According to ML-GW (G0W0 from r²SCAN), Ba5TaN5 (Pbcm) has an estimated band gap of 2.07 eV.
According to ML-HSE, ordered NaAl0.125Ga0.875SnP2 (No. 9) has an estimated band gap of 1.47 eV.
At the ML-HSE level, BaInGaO4 (No. 160) shows an estimated band gap of 3.49 eV.
At the ML model of an optimally tuned hybrid with spin-orbit coupling level, Cs2HgGeTe4 (C2) shows an estimated band gap of 1.90 eV.